Crystal, Space group, Functional, Remark, Highest optical phonon frequency at Γ [1/cm]
NaGd2HfTaO7, Pnnm, ML-r²SCAN, without LO-TO splitting, 742